Output of a DFT surrogate for materials that may not exist.

formula & space group & system & functional & remark & E$_{vac}$ − E$_{VBM}$ [eV] \\
\hline
Mo$_2$CaO$_4$ & Fd-3m & (100) face, from the bulk band edges & ML-r2SCAN & - & 3.97 \\
Zn2TiO4 & I-42m & (101) surface, from the bulk band edges & ML-HSE06 & - & 8.11 \\
MnSnCl4 & P-1 & (010) surface, from the bulk band edges & ML-r2SCAN+U & - & 6.63 \\
Ni$_2$V$_2$O$_7$ (nickel(II) pyrovanadate) & C2/m & (10-1) face, from the bulk band edges & ML-HSE06 & - & 8.56 \\
SnSmF$_7$ & P2$_1$ & (011) face, from the bulk band edges & ML-r2SCAN & 4f levels left out & 10.73 \\
ScAg$_2$LuO$_4$ & P-3m1 & (01-11) face, from the bulk band edges & ML-HSE06 & - & 5.25 \\
CsCl-type barium monoselenide & - & (110) face, from the bulk band edges & ML-r2SCAN & - & 4.01 \\
FeHP$_2$O$_7$ (iron(III) hydrogen diphosphate) & P2$_1$/c & (001) face, from the bulk band edges & ML-HSE06 & - & 10.29 \\
monoclinic monocalcium gallate & - & (100) face, from the bulk band edges & ML-HSE06 & - & 7.56 \\
BSbH$_4$N$_2$O$_6$ & Cc & (010) face, from the bulk band edges & ML-r2SCAN+rVV10 & - & 7.78 \\
MnSc(PO4)2 & Pmn21 & (100) surface, from the bulk band edges & ML-HSE06 & - & 9.02 \\
Sr$_2$OS & Pmmn & (001) face, from the bulk band edges & ML-r2SCAN & - & 4.27 \\
Gd$_2$Si$_2$O$_7$ (gadolinium disilicate) & C2/m & (001) face, from the bulk band edges & ML-HSE06 & - & 7.97 \\
Np(Sn2S6)2 & I41/a & (114) surface, from the bulk band edges & ML-r2SCAN+rVV10 & - & 6.12 \\
KLiMgTe2 & P2/m & (111) surface, from the bulk band edges & ML-r2SCAN & - & 4.79 \\
BI & P-3m1 & (10-12) face, from the bulk band edges & ML-HSE06 & - & 5.74 \\
Mg2Ni4Ge2Te9S & I-42m & (112) surface, from the bulk band edges & ML-HSE06 & - & 5.72 \\
CuBiP$_2$S$_6$ & P-1 & (001) face, from the bulk band edges & ML-r2SCAN & - & 5.82 \\
Ga$_2$O$_5$ & C2/m & (20-1) face, from the bulk band edges & ML-r2SCAN+rVV10 & - & 7.72 \\
Sc$_8$Sr$_9$Ba$_3$P$_{16}$ & P31m & (2-1-11) face, from the bulk band edges & ML-HSE06 & - & 3.64 \\
CrPbKCl$_6$ & P312 & (0001) face, from the bulk band edges & ML-r2SCAN+U+rVV10 & - & 5.68 \\
LaSr$_2$O$_3$Br & P4/nmm & (001) face, from the bulk band edges & ML-HSE06 & - & 6.97 \\
PbS (lead monosulfide) & Cmcm & (010) face, from the bulk band edges & ML-r2SCAN+rVV10 & - & 4.54 \\
Sc$_3$Mg$_3$Y$_2$LaO$_{12}$ & P-1 & (001) face, from the bulk band edges & ML-HSE06 & - & 6.19 \\
KGe$_3$N$_3$ & C2/m & (001) face, from the bulk band edges & ML-HSE06 & - & 3.09 \\
MnGa2F6 & Imma & (110) surface, from the bulk band edges & ML-r2SCAN+U & - & 6.78 \\
SnCrSiO$_6$ & P4$_2$nm & (110) face, from the bulk band edges & ML-r2SCAN+U & - & 7.11 \\
Mo$_2$Sr$_3$BaO$_{10}$ & P1 & (001) face, from the bulk band edges & ML-r2SCAN & - & 4.64 \\
GdK$_5$O$_4$ & Pmmn & (001) face, from the bulk band edges & ML-HSE06 & - & 2.54 \\
ZrSr$_3$O$_5$ & C2/m & (111) face, from the bulk band edges & ML-HSE06 & - & 4.67 \\
Ba$_2$AsPF$_{10}$ & Cc & (021) face, from the bulk band edges & ML-r2SCAN & - & 7.06 \\
AgHg2InSe4 & I-42m & (001) surface, from the bulk band edges & ML-HSE06 & - & 5.66 \\